Estimated by a model fitted to DFT

formula & theory & remark & interfacial work of separation [J m⁻²] \\
\hline
trigonal lithium hexafluorozirconate (10-10) covered by NaCl-type potassium iodide (110) & estimated r2SCAN+rVV10 & - & 0.21 \\
fluorite-type PtIn2(111) covered by tetragonal molybdenum dioxide (100) & estimated r2SCAN+rVV10 & - & 0.87 \\
silicon carbide (111)B [F-43m] covered by trigonal titanium diselenide (0001) & estimated r2SCAN+rVV10 & this method failed a lab check: work of separation & 0.86 \\
tetragonal Pd4Se(001) covered by tetragonal tantalum arsenide (001) & estimated r2SCAN+rVV10 & - & 4.85 \\
Im-3m Ta(110) on Fm-3m Co2MnGa(110) & estimated r2SCAN+rVV10 & - & 4.9 \\
tetragonal dinickel boride (110) covered by tetragonal Nb4N5(100) & estimated r2SCAN+rVV10 & - & 3.69 \\
kesterite-type Cu2ZnGeTe4(001) covered by B2 thallium chloride (100) & estimated r2SCAN+rVV10 & - & 0.29 \\
orthorhombic Ru5Si3(110) covered by hexagonal Ta3AlC2(0001) & estimated r2SCAN+rVV10 & - & 5.42 \\
monoclinic zirconium triselenide (001) covered by orthorhombic IrGe(011) & estimated r2SCAN+rVV10 & this method failed a lab check: work of separation & 0.75 \\
titanium dioxide (101) [P4_2/mnm] covered by CsCl-type YbPd(111) & estimated r2SCAN+rVV10 & this method failed a lab check: work of separation & 1.75 \\
P63/mmc PdTe(10-10) on Pbam Ti9Se2(010) & estimated r2SCAN+rVV10 & - & 1.75 \\
platinum(111)/osmium diboride (210) (ruthenium diboride type) & estimated r2SCAN+rVV10 & this method has passed no lab check, and failed one on pairs that react & 3.92 \\
trigonal tantalum hemicarbide (10-10) covered by tetragonal niobium arsenide (101) & estimated r2SCAN+rVV10 & - & 4.48 \\
cubic magnesium selenide (100) covered by orthorhombic platinum monogermanide (001) & estimated r2SCAN+rVV10 & this method failed a lab check: work of separation & 0.64 \\
P63/mmc Pm(0001) on P6/mmm YCu5(0001) & estimated r2SCAN+rVV10 & - & 2.79 \\
WC-type zirconium monotelluride (10-11) covered by cubic Pd3Sn(111) & estimated r2SCAN+rVV10 & - & 2.62 \\